Crystal, Symmetry, System, Functional, Remark, Result
GaMnZnGe, F-43m, -, ML-DFT (r2SCAN), -, reflectance dip wavelength 504 nm
Se3H7BiO7Zn, "P2_12_12_1, No. 19", -, ML-r²SCAN with spin–orbit coupling, -, spin splitting of the valence band 4.6 meV
Y3MnCu4Pd16 intermetallic, "R-3m, No. 166", -, ML-DFT (r2SCAN), -, ε2 at 1 eV excluding the intraband (Drude) term 39
scandium platinum silicide (Sc4Pt2Si), "R-3m, No. 166", -, ML-DFT (r2SCAN), -, ε2 at 1.5 eV excluding the intraband (Drude) term 21
cadmium magnesium oxide (CdMg4O5), "P4_1, No. 76", substitutional Ir impurity at the O site (IrO), ML-hybrid DFT (HSE06), further charges may be stable, donor level (1+/0) below Ec 2.0 eV
Mg2SiAs2, "P2_1/c, No. 14", -, ML-r²SCAN+rVV10, -, atomization energy per atom 3.3 eV per atom
Sn3YAu intermetallic, "Cmcm, No. 63", -, ML-DFT (r2SCAN), -, Im(ε) at 633 nm 26
TmCu5AgRu intermetallic, "P4/mmm, No. 123", -, ML-DFT (r2SCAN), -, lowest Drude plasma frequency 3.4 eV
barium strontium iron oxide (Ba2SrFeO6), "Fm-3m, No. 225", -, ML-DFT (r2SCAN), -, T_ord (mean field) 90 K
CdGaPS, "R3m, No. 160", -, ML-DFT (r2SCAN), -, square of the largest thickness-shear coupling factor k 0 %
Ca4PdAg intermetallic, "P4/mcc, No. 124", -, ML-DFT (r2SCAN), -, ε2 at 5 eV excluding the intraband (Drude) term 3.2
CaTlO2I, "Cmcm, No. 63", -, ML-DFT (r2SCAN), -, electron effective mass along c 0.4 mₑ